Properties predicted by machine learning for real and hypothetical materials

Calculations on InAs/GaAs0.625Sb0.375 on InAs(001) with ML-HSE06 with spin–orbit coupling (remark: this method failed a lab check) yield a band offset CBM(GaAs0.625Sb0.375) − CBM(InAs) of 0.35 eV.